# Neural-network predictions for possibly hypothetical materials (not first-principles results)

With ML-HSE06, we obtain for trigonal CdCa2Cs3F9 (space group P-3m1) an ion-clamped dielectric constant of 2.24.

With ML-HSE06, we obtain for Mg2SiSe4 (space group P-6m2) an ion-clamped dielectric constant of 5.43.

Calculations on K3AuPb4 (space group Pmmn) with ML-r2SCAN and r2SCAN+rVV10 yield an ion-clamped dielectric constant of 13.2.

With ML-HSE06, we obtain for cubic CdMg3S4 (space group P-43m) an ion-clamped dielectric constant of 4.08.

With ML-r2SCAN and r2SCAN+rVV10, we obtain for Ba2SnS5 (space group Cm) an ion-clamped dielectric constant of 5.26.

With ML-HSE06, we obtain for Li2Ca8O9 (space group R-3m) an ion-clamped dielectric constant of 3.25.

Calculations on monoclinic CdZn5O6 (space group C2/m) with ML-r²SCAN yield an ion-clamped dielectric constant of 5.07.

With ML-HSE06, we obtain for rhombohedral SnSc2NiO6 (space group R3c) an ion-clamped dielectric constant of 4.05.

Calculations on SrLa2ZnTi2O9 (space group P21/c) with ML-HSE06 yield an ion-clamped dielectric constant of 4.78.

Calculations on orthorhombic InCd2O5B (space group Pbam) with ML-r²SCAN yield an ε_∞ (r2SCAN) of 3.97.

Calculations on rhombohedral LaRbO2 (space group R-3m) with ML-r²SCAN yield an ion-clamped dielectric constant of 3.55.

With ML-HSE06, we obtain for monoclinic CrSr2Cl4 (space group C2/c) an ion-clamped dielectric constant of 3.17.

Calculations on SrCa3Si2O8 (space group Ccc2) with ML-HSE06 yield an ion-clamped dielectric constant of 2.95.

With ML-r2SCAN and r2SCAN+rVV10, we obtain for cubic InK3S3 (space group P2_13) an ion-clamped dielectric constant of 3.55.

With ML-r2SCAN and r2SCAN+rVV10, we obtain for monoclinic ArSe2 (space group P2) an ion-clamped dielectric constant of 5.82.

Calculations on monoclinic YS2 (yttrium disulfide) (space group C2/m) with ML-r²SCAN yield an ε_∞ (r2SCAN) of 6.03.